| formula | functional | remark | estimated band gap Eg including band-tail states [eV] |
|---|---|---|---|
| a-Ga0.85Ti0.15O1.575 | ML-r2SCAN | a learned potential made the glass | 3.2 |